Surrogate-model predictions

Within surrogate hybrid DFT (HSE06), Zn-vacancy-assisted migration of Zn-site Sn in ZnO (space group P6₃mc) (wurtzite, q=-2) is found to have a migration barrier of 1.36 eV.
Within estimated hybrid DFT (HSE06), the Sr–Fe complex (Sr_{Ga}–Fe_{Ga}) in zinc-blende GaAs (space group F4̄3m) (remark: shallow levels aren't counted) is found to have a (-/2-) defect level above the top of the valence band of 0.8 eV.
The N–Ag complex (N_{Si}–Ag_{Si}) in diamond cubic Si (space group Fd3̄m) was studied in ML-predicted hybrid DFT (HSE06), where its E_b (positive means attraction) for E_F at the CBM equals 1.75 eV.
Within ML-estimated hybrid DFT (HSE06), C on O's site next to a vacancy of O in Cu2O (space group Pn-3m) is found to have an E_b (positive means attraction) for C_{O}′ + V_{O}× ⇌ (C_{O}-V_{O})′ of 0.2 eV.
Within ML-hybrid DFT (HSE06), Ge on Ga's site next to Na on Ga's site in wurtzite GaN (space group P63mc) is found to have an E_b (positive means attraction) for neutral defects of 3.3 eV.
Within ML-hybrid DFT (HSE06), diffusion of interstitial P in Si₃N₄ (space group P6₃/m) (β-phase, q=0) is found to have a migration barrier of 0.58 eV.
The N–B complex (Nᵢ–B_{Hf}) in monoclinic HfO₂ (space group P2₁/c) was studied in ML-predicted hybrid DFT (HSE06), where its E_b (positive means attraction) for B_{Hf}′ + Nᵢ• ⇌ (B_{Hf}-Nᵢ)× equals 2.17 eV.
Within ML-hybrid DFT (HSE06), the Zn–Si complex (Zn_{Zr}–Si_{Hf}) in ordered Hf₀.₅Zr₀.₅O₂ (space group Pc) (an ordered alloy) is found to have an E_b (positive means attraction) for E_F at midgap of 0.62 eV.